Estimated by a model fitted to DFT

Q: What does ML-HSE06 give for a C-on-Si antisite neighboring a Zn-on-C substitution (C_Si–Zn_C) in 4H-SiC?
A: The complex binding energy (neutral pair from neutral constituents, > 0 is attractive) is 2.11 eV.

Q: What does ML-estimated HSE06 give for Te on Si's site next to interstitial Li in diamond cubic Si (Fd-3m)?
A: The complex binding energy (n-type limit, E_F = E_c, > 0 is attractive) is 0.43 eV.

Q: What does ML-HSE06 give for a Ca-on-Si substitution neighboring Fe at an interstitial site (Ca_Si–Fe_i) in low quartz (SiO2)?
A: The complex binding energy (Ca_Si′ + Fe_i^• → (Ca_Si–Fe_i)^×, > 0 is attractive) is 3.01 eV.

Task: estimate the estimated HSE06 result for Re on In's site next to interstitial Ni in CuAu-I ordered InGaAs2 (P-4m2) (an ordered alloy).
Answer: complex binding energy (Re_In^•• + Ni_i^× → (Re_In–Ni_i)^••, > 0 is attractive) 0.11 eV

Q: What does ML-estimated HSE06 give for diffusion of interstitial N in rock-salt MgO (triply negative)?
A: The migration barrier is 2.04 eV.

Task: estimate the surrogate HSE06 result for a Be-on-La substitution neighboring a Si-on-La substitution (Be_La–Si_La) in hexagonal La2O3 (remark: shallow levels aren't counted).
Answer: transition level ε(0/2−) measured from the VBM 4.69 eV

Q: What does surrogate HSE06 give for Ca on Hf's site next to F on O's site in HfZrO4 (Pc) (an ordered alloy)?
A: The complex binding energy (Fermi level at the host's own trapped hole's level, > 0 is attractive) is 0.54 eV.

Task: estimate the surrogate HSE06 result for a Mn-on-Hf substitution neighboring a Si-on-Hf substitution (Mn_Hf–Si_Hf) in monoclinic HfO2 (remark: shallow levels aren't counted).
Answer: transition level ε(0/1−) measured down from the CBM 3.85 eV

Task: estimate the surrogate HSE06 result for B on Ga's site next to interstitial Fe in wurtzite GaN (P63mc) (remark: shallow levels aren't counted).
Answer: transition level ε(2+/1+) measured from the VBM 1.32 eV

Q: What does estimated HSE06 give for a Ga-on-Ti substitution neighboring a W-on-Sr substitution (Ga_Ti–W_Sr) in antiferrodistortive TiSrO3?
A: The complex binding energy (Ga_Ti′ + W_Sr^•• → (Ga_Ti–W_Sr)^•, > 0 is attractive) is 0.2 eV.

Q: What does surrogate HSE06 give for a Na-on-Zr substitution neighboring a S-on-O substitution (Na_Zr–S_O) in ZrSiO4 (I4_1/amd)?
A: The complex binding energy (Na_Zr′ + S_O^× → (Na_Zr–S_O)′, > 0 is attractive) is 2.84 eV.

Task: estimate the ML-HSE06 result for Al on In's site next to interstitial Na in bixbyite In2O3 (Ia-3).
Answer: complex binding energy (Al_In^× + Na_i^• → (Al_In–Na_i)^•, > 0 is attractive) 0.22 eV

Q: What does ML-predicted HSE06 give for substitutional Mg neighboring substitutional Ni (Mg_C–Ni_C) in C (Fd-3m)?
A: The complex binding energy (Mg_C′ + Ni_C′ → (Mg_C–Ni_C)′′, > 0 is attractive) is 3.62 eV.

Task: estimate the surrogate HSE06 result for a vacancy on the O sublattice neighboring Na at an interstitial site (V_O–Na_i) in cubic Sc2O3 (remark: shallow levels aren't counted).
Answer: transition level ε(1+/0) measured down from the CBM 0.76 eV

Task: estimate the surrogate HSE06 result for Cl on N's site next to Fe on B's site in h-BN (P63/mmc) (remark: shallow levels aren't counted).
Answer: transition level ε(1+/0) measured from the VBM 4.63 eV

Task: estimate the estimated HSE06 result for a Sr-on-Al substitution neighboring a Zr-on-Al substitution (Sr_Al–Zr_Al) in α-Al2O3.
Answer: complex binding energy (Sr_Al^• + Zr_Al^• → (Sr_Al–Zr_Al)^••, > 0 is attractive) 0.15 eV

Task: estimate the ML-estimated HSE06 result for a Te-on-O substitution neighboring Li at an interstitial site (Te_O–Li_i) in β-Ga2O3 (C2/m) (remark: shallow levels aren't counted).
Answer: transition level ε(3+/1+) measured from the VBM 1.33 eV

Q: What does estimated HSE06 give for a Sc-on-Ge substitution neighboring N at an interstitial site (Sc_Ge–N_i) in α-quartz GeO2 (P3_121) (remark: shallow levels aren't counted)?
A: The transition level ε(2+/1+) measured from the VBM is 0.77 eV.

Task: estimate the ML-predicted HSE06 result for P migration by the vacancy mechanism in TiO2 (I41/amd) (anatase, on O's site, paired with a vacancy of O, charge +1).
Answer: migration barrier 2.13 eV

Q: What does ML-predicted HSE06 give for a Hf-on-Si substitution neighboring a P-on-Si substitution (Hf_Si–P_Si) in beta-Si3N4 (remark: shallow levels aren't counted)?
A: The transition level ε(2−/3−) measured down from the CBM is 0.89 eV.

Q: What does ML-r²SCAN give for vacancy-mediated H diffusion on the Cu sublattice in fcc Cu?
A: The migration barrier is 0.53 eV.

Task: estimate the estimated HSE06 result for substitutional Zn neighboring O at an interstitial site (Zn_Ge–O_i) in alpha-Ge.
Answer: complex binding energy (n-type limit, E_F = E_c, > 0 is attractive) 0.03 eV

Task: estimate the surrogate HSE06 result for a Se-on-Te substitution neighboring a Zn-on-Cd substitution (Se_Te–Zn_Cd) in zinc-blende CdTe.
Answer: complex binding energy (p-type limit, E_F = E_v, > 0 is attractive) 0.03 eV

Task: estimate the ML-estimated HSE06 result for a Nb-on-Ga substitution neighboring a P-on-As substitution (Nb_Ga–P_As) in zinc-blende GaAs.
Answer: complex binding energy (Nb_Ga^•• + P_As^× → (Nb_Ga–P_As)^••, > 0 is attractive) -0.05 eV

Q: What does surrogate HSE06 give for Fe on Al's site next to W on Al's site in zinc-blende AlAs (F-43m) (remark: shallow levels aren't counted)?
A: The transition level ε(2+/1+) measured from the VBM is 0.68 eV.

Task: estimate the surrogate r²SCAN result for Mg migration by the vacancy mechanism in ZnTe (F-43m) (zinc-blende, on Zn's site, paired with a vacancy of Zn, charge -2).
Answer: migration barrier 1.27 eV

Task: estimate the ML-predicted HSE06 result for Hf on Ga's site next to W on Ga's site in zinc-blende GaP (F-43m) (remark: shallow levels aren't counted).
Answer: transition level ε(1+/0) measured from the VBM 1.52 eV

Q: What does ML-predicted HSE06 give for a Ge-on-Sn substitution neighboring Li at an interstitial site (Ge_Sn–Li_i) in α-SnO (P4/nmm)?
A: The complex binding energy (Ge_Sn^× + Li_i^• → (Ge_Sn–Li_i)^•, > 0 is attractive) is 0.1 eV.

Q: What does ML-HSE06 give for Cu at an interstitial site neighboring Li at an interstitial site (Cu_i–Li_i) in rhombohedral AlLaO3 (remark: shallow levels aren't counted)?
A: The transition level ε(2+/0) measured from the VBM is 4.73 eV.

Q: What does estimated r²SCAN give for diffusion of interstitial Ga in zinc-blende ZnS (singly positive)?
A: The migration barrier is 0.98 eV.

Task: estimate the ML-estimated HSE06 result for Fe at an interstitial site neighboring Ni at an interstitial site (Fe_i–Ni_i) in cassiterite (SnO2).
Answer: complex binding energy (neutral pair from neutral constituents, > 0 is attractive) 0.46 eV

Task: estimate the surrogate HSE06 result for a C-on-Zn substitution neighboring a Ge-on-Zn substitution (C_Zn–Ge_Zn) in wurtzite ZnO (P6_3mc).
Answer: complex binding energy (C_Zn^× + Ge_Zn^•• → (C_Zn–Ge_Zn)^••, > 0 is attractive) 0.87 eV